According to ML-DFT-r2SCAN, a ZrNi15Si4(001) slab (No. 123) has an electron work function of 4.62 eV. According to ML-r2SCAN+rVV10, non-crystalline Sc–Al–O (20.4 at.% Sc, 19.6 at.% Al and 60 at.% O) (remark: a learned potential made the glass) has an elastic modulus (E) of 141 GPa.